Surrogate-model predictions

Task: estimate the ML-r2SCAN meta-GGA result for intermetallic HfIn(112) surface [C2/m].
Answer: r²SCAN adsorption energy of NH3 -1.2 eV

Task: estimate the ML model of the study of adsorption in HSE06+D4 (starting from r2SCAN's structures) result for intermetallic Ba2Ni2Ag(130) surface [Immm].
Answer: NH3 adsorption energy (HSE06+D4) -0.7 eV

Q: What does an ML model of the study of adsorption in HSE06 (starting from r2SCAN's structures) give for the (010) surface of TcCo [Pnma]?
A: The Ead of Cl using HSE06 is -1.6 eV.

Task: estimate the ML-RPBE result for C1 Ga2 Li1 N4 Ta3(110) surface [P4_132].
Answer: DFT (RPBE) adsorption energy for H* -0.7 eV

Task: estimate the ML-RPBE result for the (110) surface of ZnGa2SnN4 [Pmn21].
Answer: DFT (RPBE) adsorption energy for H* -0.7 eV

Task: estimate the ML-RPBE result for the (001) surface of niobium tin arsenide (Nb2Sn3As) [Cmcm].
Answer: DFT (RPBE) adsorption energy for C* 2.7 eV

Q: What does an ML model of the study of adsorption in HSE06+D4 (starting from r2SCAN's structures) give for intermetallic Be9Zn5Ga10(010) surface [Imm2]?
A: The adsorption energy ΔE_H calculated with HSE06+D4 is -0.1 eV.

Task: estimate the ML-RPBE result for the (0001) surface of scandium yttrium bismuth telluride (ScY8Bi7Te24) [R3m].
Answer: E_ads of CO (RPBE) -0.1 eV

Q: What does ML-r2SCAN meta-GGA give for intermetallic Y5PtGa3(10-10) surface [P6_3/mcm]?
A: The r²SCAN adsorption energy of CO is -2.3 eV.

Task: estimate the ML model of the study of adsorption in HSE06+D4 (starting from r2SCAN's structures) result for the (11-20) surface of lanthanum lead telluride (La2PbTe) [R-3m].
Answer: H2O adsorption energy (HSE06+D4) -0.9 eV

Q: What does an ML model of the study of adsorption in HSE06+D4 (starting from r2SCAN's structures) give for Al2 Se4 Te1 Zn2(1-10) surface [P1]?
A: The adsorption energy ΔE_H calculated with HSE06+D4 is 1.0 eV.

Q: What does an ML model of the study of adsorption in HSE06 (starting from r2SCAN's structures) give for the (010) surface of yttrium selenide (Y2Se3) [Immm]?
A: The Ead of O using HSE06 is 1.3 eV.

Task: estimate the ML-RPBE result for the (010) surface of Ca6Sn4Ge2As3P9 [Imma].
Answer: DFT (RPBE) adsorption energy for C* 3.6 eV

Task: estimate the ML-RPBE result for the (001) surface of erbium iron boride (ErFeB) [P4/nmm].
Answer: DFT (RPBE) adsorption energy for H* -0.6 eV

Q: What does ML-RPBE give for the (10-14) surface of Y2MgMnO6 [R-3]?
A: The DFT (RPBE) adsorption energy for H* is -1.6 eV.

Q: What does an ML model of the study of adsorption in HSE06+D4 (starting from r2SCAN's structures) give for intermetallic ScAgBi2(001) surface [P4/nmm]?
A: The CO adsorption energy (HSE06+D4) is -0.8 eV.

Task: estimate the ML-r2SCAN meta-GGA result for intermetallic MnPd3(114) surface [I4/mmm].
Answer: r²SCAN adsorption energy of CO -1.9 eV

Q: What does ML-RPBE give for the (10-10) surface of aluminum beryllium antimonide (Al6BeSb2) [P-62m]?
A: The DFT (RPBE) adsorption energy for N* is -1.0 eV.

Q: What does ML-RPBE give for the (111) surface of Fe3NiPd [P213]?
A: The DFT (RPBE) adsorption energy for O* is -0.6 eV.

Task: estimate the ML-r2SCAN meta-GGA result for the (0001) surface of cobalt tin oxide (CoSnO3) [R-3].
Answer: r²SCAN adsorption energy of Cl -0.1 eV

Task: estimate the ML-RPBE result for the (111) surface of radium molybdenum oxide (Ra3MoO6) [Fm-3m].
Answer: DFT (RPBE) adsorption energy for O* 1.8 eV

Task: estimate the ML-RPBE result for Co9 Mg27 Sc4 Si23 Y2(11-1) surface [P1].
Answer: DFT (RPBE) adsorption energy for S* -2.2 eV

Q: What does an ML model of the study of adsorption in HSE06 (starting from r2SCAN's structures) give for intermetallic GdMg3Ni8(0001) surface [R3m]?
A: The Ead of O using HSE06 is -1.1 eV.

Task: estimate the ML model of the study of adsorption in HSE06+D4 (starting from r2SCAN+rVV10's structures) result for intermetallic BaIrZn3(100) surface [P4/nmm].
Answer: adsorption energy ΔE_H calculated with HSE06+D4 -0.7 eV

Q: What does an ML model of the study of adsorption in HSE06+D4 (starting from r2SCAN's structures) give for the (100) surface of magnesium titanium nitride (Mg3TiN) [Pm-3m]?
A: The adsorption energy ΔE_H calculated with HSE06+D4 is -0.7 eV.

Task: estimate the ML-RPBE result for the (10-1) surface of scandium zirconium carbide (Sc5ZrC4) [C2/m].
Answer: DFT (RPBE) adsorption energy for H* -1.0 eV

Q: What does an ML model of the study of adsorption in HSE06 (starting from r2SCAN's structures) give for intermetallic Mg14NbZn(20-21) surface [P-6m2]?
A: The Ead of H using HSE06 is -0.5 eV.

Task: estimate the ML model of the study of adsorption in HSE06 (starting from r2SCAN's structures) result for intermetallic Y3Ag3In8(011) surface [Immm].
Answer: Ead of H using HSE06 -0.3 eV

Q: What does ML-RPBE give for intermetallic PtGa(011) surface [Pnma]?
A: The DFT (RPBE) adsorption energy for N* is 2.0 eV.

Q: What does ML-r2SCAN meta-GGA give for the (0001) surface of V2SnC [P63/mmc]?
A: The r²SCAN adsorption energy of H is -1.2 eV.

Q: What does ML-RPBE give for the (011) surface of thulium ruthenium sulfide (Tm2Ru2S) [Aem2]?
A: The DFT (RPBE) adsorption energy for H* is -0.8 eV.

Q: What does ML-RPBE give for intermetallic ScZrAg2(100) surface [P4mm]?
A: The DFT (RPBE) adsorption energy for H* is -0.7 eV.